Source of all values: a machine-learned model estimating the named method's output, not calculations or measurements. Some random noise has been added.

System: one Li atom in place of a host Ge atom directly beside the Li interstitial in SiGe, ordered as zinc blende (the real alloy is random); functional: ML-predicted HSE06; pair dissociation energy (energy needed to split the neutral pair into isolated neutral defects): 2.1 eV.
Property: pair stabilization energy (energy saved by combining two neutral defects into a neutral complex); system: the nearest-neighbour pair of W occupying one Si site and Pd at an interstitial site in silicon; ML-predicted HSE06 value: 2.6 eV.
The predicted pair binding energy (energy of the isolated neutral defects minus that of the neutral pair) for the 1NN complex of the H_Si substitutional defect with an extra Mo atom between lattice sites in Si (Fd-3m), using ML-predicted HSE06, is about 2.8 eV.
The predicted complex binding energy (sum of the two neutral formation energies minus that of the neutral pair) for the first-neighbour pair formed by the Mn interstitial and the Cr_Ge substitutional defect in SiGe (F-43m), using ML-predicted HSE06, is 2.5 eV.
In ML-predicted HSE06, the trapping energy (energy released when the neutral cluster binds one more neutral interstitial) associated with H at an interstitial site held at a cluster of four Se substituted next to a vacancy in silicon is about 1.1 eV.
Entry for an interstitial Pd atom held at a single P3V defect in Ge: ML-predicted HSE06 neutral-interstitial binding energy = 3.2 eV.
ML-predicted HSE06 trapping energy (energy released when the neutral cluster binds one more neutral interstitial) for C at an interstitial site held at a cluster of four Ge substituted next to a vacancy in silicon: about 5.30 eV.
Result for the nearest-neighbour pair of F at a site normally held by Si and Zn on the Ge sublattice in SiGe, ordered as zinc blende (the real alloy is random), ML-predicted HSE06 level, pairing energy (isolated neutral defects minus neutral pair, positive if bound): about 1.9 eV.
ML-predicted HSE06 | Si containing substitutional Nb and one Na atom in place of a host Si atom as nearest neighbours | neutral complex binding energy | 2.6 eV
Based on ML-predicted HSE06, the pair binding energy (neutral charge states, negative if unbound) for the first-neighbour pair formed by one Fe atom in place of a host Si atom and an interstitial Ti atom in Si (Fd-3m) is estimated at 2.3 eV.
Next is Ge with a single O atom replacing Ge sitting right next to Hf occupying one Ge site, where ML-predicted HSE06 puts the neutral-pair binding energy (positive when the pair is more stable than its separate neutral parts) at about 3.55 eV.
Our ML-predicted HSE06 estimate of the neutral complex binding energy for an interstitial Mo atom as a nearest neighbour of Br substituting for Ge in Ge (Fd-3m) is about 2.2 eV.
For reference, the ML-predicted HSE06 trapping energy (energy released when the neutral cluster binds one more neutral interstitial) for the complex formed when one Zr atom in an interstitial position joins a dopant-vacancy complex of composition Zn4V in silicon is 2.4 eV.
Going by ML-predicted HSE06, the neutral complex binding energy for a complex of the Ta_Si substitutional defect and an interstitial Ni atom at nearest-neighbour separation in silicon should be 2.5 eV.
According to ML-predicted HSE06, the interstitial detachment energy (cost of moving the added interstitial far from the cluster, all species neutral) for the Al_i defect trapped by a dopant-vacancy complex of composition Se2V in Si equals about 3.7 eV.
Entry for a single H atom replacing Ge paired with the Nb interstitial at nearest-neighbour distance in SiGe, ordered as zinc blende (the real alloy is random): ML-predicted HSE06 neutral-state binding energy = about 2.8 eV.
